Estimates, from a fitted model

Columns: ML-estimated band gap [electronvolts]; ML-estimated melting point T_m [K]; ML-estimated static permittivity; ML-estimated modulus of compression [GPa]
AsS0.95Se0.05 | 2.23, 592, 12.9, 12.0
GaN0.99Sb0.01 | 2.99, 2241, 9.8, 199
Li2O2Sn | 2.85, 1066, 11.3, 33.0
Ba1.75Sr0.25InTaO6 | 4.14, 2293, 25.6, 153
Al2O18Si6Zn3 | 7.42, 1778, 5.9, 145
B2CdS4 | 3.48, 1110, 8.7, 55
BaCr0.9Al0.1O4 | 2.33, 1321, 10.0, 57
Bi3.68La0.32Ti3O12 | 3.57, 1384, 124, 96
Rb3GeVS7 | 1.83, 910, 8.0, 18.9
Ba2Ti0.85V0.15Si2O8 | 3.28, 1838, 12.1, 86
Sr2Sb0.05Nb1.95O7 | 3.93, 1782, 47.5, 115
Rb2Ga3AgSe6 | 1.92, 1055, 9.0, 27.2
Hg3O2I0.5Br1.5 | 2.21, 782, 12.2, 43.4
SnH5CI2.23Br0.77N2 | 1.76, 527, 7.0, 10.2
Li4InAsO6 | 4.81, 1450, 9.0, 81
SmCoP1.4Sb0.6O8 | 2.71, 1542, 9.7, 99
Na0.39K0.61Ag2VS4 | 1.59, 987, 9.4, 30.3
CsCo0.05PPb0.95O4 | 3.72, 1110, 13.2, 29.7
Co0.72Ni0.28TiO3 | 2.20, 1749, 20.9, 180
CuSn1.88Co0.12S4 | 0.91, 1013, 16.9, 62
Cs2VAgSe4 | 1.41, 995, 8.3, 16.8
Cs2Hg3Ge2S8 | 2.80, 916, 11.5, 21.6
In2PtSe4 [Fddd] | 1.14, 1196, 15.1, 34.8
Sb2SiZn | 1.18, 944, 14.1, 59
Ni3O6W | 2.82, 1932, 13.1, 180
AgBa2P3Zn2 | 1.20, 1443, 19.1, 56
Cu2GeCl8 | 2.54, 421, 4.99, 12.8
P0.2As1.8Te3 | 0.70, 661, 166, 33.5
Zn0.94Cu0.06O [P6_3mc] | 3.11, 1960, 9.1, 139
Ag0.5SiPb1.575Ba0.175S4 | 2.01, 1133, 33.4, 37.2
TlGaSe2.85S0.15 | 1.73, 842, 16.3, 26.8
Na0.1K0.9H | 4.88, 758, 7.9, 15.0